Surrogate-model predictions

{"formula": "2H-MoS2", "case": "Y–O defect pair (Y_Mo–O_S)", "xc": "ML-HSE06 hybrid DFT", "pair binding energy for O_S^0 + Y_Mo^- ⇌ (O_S–Y_Mo)^- (> 0 is attractive) [eV]": 0.82}
{"formula": "wurtzite GaN", "sg": "P63mc", "case": "Cu on Ga's site next to Re on Ga's site", "xc": "ML-predicted HSE06 hybrid DFT", "pair binding energy for Cu_Ga^- + Re_Ga^3+ ⇌ (Cu_Ga–Re_Ga)^2+ (> 0 is attractive) [eV]": 1.6}
{"formula": "ferroelectric orthorhombic HfO2", "case": "N–Li defect pair (N_i–Li_Hf)", "xc": "ML-estimated HSE06 hybrid DFT", "pair binding energy for Fermi level at the host's own trapped hole's level (> 0 is attractive) [eV]": 1.34}
{"formula": "wurtzite AlN", "sg": "P63mc", "case": "Ca on Al's site next to Te on N's site", "xc": "ML-HSE06 hybrid DFT", "pair binding energy for Ca_Al^- + Te_N^0 ⇌ (Ca_Al–Te_N)^- (> 0 is attractive) [eV]": 0.57}
{"formula": "β-Ga2O3", "sg": "C2/m", "case": "Ca on Ga's site next to interstitial F", "xc": "surrogate HSE06 hybrid DFT", "remark": "shallow levels aren't counted", "(2-/-) double acceptor level above the valence band [eV]": 1.79}
{"formula": "bixbyite In2O3", "case": "Ti–Si defect pair (Ti_In–Si_In)", "xc": "ML-HSE06 hybrid DFT", "pair binding energy for Fermi level at the conduction band minimum (> 0 is attractive) [eV]": -0.03}
{"formula": "cubic ZnTe", "case": "vacancy–Br defect pair (V_Te–Br_Te)", "xc": "ML-predicted HSE06 hybrid DFT", "remark": "shallow levels aren't counted", "(+/3+) transition level above the valence band [eV]": 0.71}
{"formula": "zinc blende BAs", "case": "F–C defect pair (F_As–C_As)", "xc": "ML-estimated HSE06 hybrid DFT", "pair binding energy for neutral pair from neutral constituents (> 0 is attractive) [eV]": 1.73}
{"formula": "tetragonal ZrO2", "sg": "P4_2/nmc, no. 137", "case": "Ti–vacancy pair moving on the Zr sublattice, net charge -4", "xc": "surrogate r2SCAN meta-GGA", "migration barrier [eV]": 2.92}
{"formula": "α-quartz SiO2", "case": "vacancy–Be defect pair (V_O–Be_Si)", "xc": "ML-HSE06 hybrid DFT", "remark": "shallow levels aren't counted", "(-/0) acceptor level above the valence band [eV]": 4.52}
{"formula": "2H-WSe2", "case": "S–O defect pair (S_Se–O_Se)", "xc": "surrogate HSE06 hybrid DFT", "pair binding energy for O_Se^0 + S_Se^0 ⇌ (O_Se–S_Se)^0 (> 0 is attractive) [eV]": 0.03}
{"formula": "zinc blende CdTe", "sg": "F-43m, no. 216", "case": "N diffusing interstitially, triply negative", "xc": "ML-predicted r2SCAN meta-GGA", "migration barrier [eV]": 1.32}
{"formula": "beta-Si3N4", "sg": "P6_3/m, no. 176", "case": "Ga–B defect pair (Ga_Si–B_Si)", "xc": "ML-estimated HSE06 hybrid DFT", "pair binding energy for B_Si^0 + Ga_Si^0 ⇌ (B_Si–Ga_Si)^0 (> 0 is attractive) [eV]": 0.66}
{"formula": "wurtzite ZnO", "case": "vacancy–Y defect pair (V_Zn–Y_Zn)", "xc": "ML-HSE06 hybrid DFT", "pair binding energy for Y_Zn^+ + V_Zn^- ⇌ (Y_Zn–V_Zn)^0 (> 0 is attractive) [eV]": 0.95}
{"formula": "4H-SiC", "sg": "P6_3mc, no. 186", "case": "Ti diffusing interstitially, net charge +4", "xc": "ML-r2SCAN meta-GGA", "migration barrier [eV]": 2.46}
{"formula": "diamond-cubic Ge", "sg": "Fd-3m, no. 227", "case": "F–vacancy pair moving on the Ge sublattice, singly negative", "xc": "ML-HSE06 hybrid DFT", "migration barrier [eV]": 1.43}
{"formula": "θ-Al2O3", "sg": "C2/m", "case": "Na on Al's site next to interstitial H", "xc": "surrogate HSE06 hybrid DFT", "pair binding energy for Na_Al^2- + H_i^- ⇌ (Na_Al–H_i)^3- (> 0 is attractive) [eV]": -0.7}
{"formula": "zinc-blende ZnS", "sg": "F-43m", "case": "S on Zn's site next to W on Zn's site", "xc": "surrogate HSE06 hybrid DFT", "remark": "shallow levels aren't counted", "(0/+) donor level above the valence band [eV]": 1.69}
{"formula": "ordered Hf0.5Zr0.5O2", "sg": "Pc, no. 7", "case": "Fe–La defect pair (Fe_i–La_Zr), atomically ordered alloy", "xc": "ML-predicted HSE06 hybrid DFT", "remark": "shallow levels aren't counted", "(0/+) donor level above the valence band [eV]": 2.72}
{"formula": "zinc blende AlAs", "sg": "F-43m, no. 216", "case": "Te–Hf defect pair (Te_As–Hf_Al)", "xc": "surrogate HSE06 hybrid DFT", "pair binding energy for Hf_Al^0 + Te_As^+ ⇌ (Hf_Al–Te_As)^+ (> 0 is attractive) [eV]": 0.19}
{"formula": "zinc blende GaAs", "case": "Fe–C defect pair (Fe_Ga–C_As)", "xc": "ML-estimated HSE06 hybrid DFT", "pair binding energy for Fermi level in the middle of the gap (> 0 is attractive) [eV]": -0.17}
{"formula": "cubic InP", "sg": "F-43m, no. 216", "case": "Be–Sn defect pair (Be_i–Sn_In)", "xc": "ML-HSE06 hybrid DFT", "pair binding energy for Sn_In^+ + Be_i^2+ ⇌ (Sn_In–Be_i)^3+ (> 0 is attractive) [eV]": -0.76}
{"formula": "periclase (MgO)", "case": "Ge–C defect pair (Ge_Mg–C_O)", "xc": "ML-estimated HSE06 hybrid DFT", "remark": "shallow levels aren't counted", "(+/2+) double donor level above the valence band [eV]": 2.04}
{"formula": "tetragonal SrTiO3", "sg": "I4/mcm, no. 140", "case": "Sc–Re defect pair (Sc_Ti–Re_Sr)", "xc": "ML-HSE06 hybrid DFT", "remark": "shallow levels aren't counted", "(2+/3+) triple donor level above the valence band [eV]": 1.3}